ML-r2SCAN predicts that hexagonal Pd$_3$FeZnMg$_{10}$Ba$_2$ (P-62m, No. 189) has a highest plasma frequency of 3.6 eV.
ML-r2SCAN gives monoclinic BiV$_2$Au$_6$ (C2/m, No. 12) a colour CIELAB (L*) of 81.
ML-r2SCAN gives NbCrCu (Amm2) a Debye temperature of 413 K.
ML-r2SCAN gives orthorhombic SnOsAgSe$_4$ (Imma, No. 74) an elastic constant (C33) of 98 GPa.
ML-r2SCAN+rVV10 gives cubic CaBaSb$_4$F$_{24}$ (P2$_1$3, No. 198) a vibrational free energy (600 K) of -92 meV/atom.
ML-r2SCAN gives tetragonal Sn$_2$Cu$_9$Fe (P4/mmm, No. 123) a resistivity times mean free path along worst axis of 16 ×10⁻¹⁶ Ω m².
ML-r2SCAN gives orthorhombic CuNa$_2$CsO$_2$ (Pnma, No. 62) a refractive index of 1.8.
ML-r2SCAN predicts that hexagonal Bi$_6$ZnNa (P6/mmm, No. 191) has a lowest plasma frequency of 4.6 eV.
ML-r2SCAN+rVV10 gives KNa15MgSn8Se25 (P32) (at 300 K) a heat capacity weighted anharmonic linewidth percent of frequency of 5.1.
ML-r2SCAN predicts that tetragonal Ga$_2$Au$_2$Sr (P4/nmm, No. 129) has an interband ε2 (5 eV) of 5.9.
ML-HSE06 + SOC predicts that Al0.0625Ga0.9375As/In0.3125Al0.6875As0.25P0.75 on Si0.59375Ge0.40625(001) has an estimated second layer's gap of 1.9 eV.
ML-r2SCAN predicts that the (110) surface of MgScF5 (C2221) has a filled surface states above valence top of 0.6 eV.